According to ML-DFT (r2SCAN), YB2 on GaN(10-10) has a specific interfacial energy of 1.0 J/m2.
According to ML-DFT (r2SCAN), IrSi/Ga₂AsP(110) has a specific interfacial energy of 1.3 J/m2.
According to ML-DFT (r2SCAN), Rh on InAlP2(001) has a specific interfacial energy of -1.2 J/m2.
According to ML-DFT (r2SCAN), Lu/InGaP₂(110) has a specific interfacial energy of -3.4 J/m2.